Values estimated by a neural network for real and hypothetical materials (not calculations)

glassy aluminum tantalum oxide (Al₀.₇₉Ta₀.₂₁O₁.₇₁) | ML-r2SCAN+rVV10 (remark: a learned potential made the glass) | energy of formation -3.2 eV atom⁻¹
glassy SiBON (35.3 at.% Si, 3.5 at.% B, 31.8 at.% O and 29.4 at.% N) | ML-r2SCAN+rVV10 (remark: a learned potential made the glass) | energy of formation -1.9 eV atom⁻¹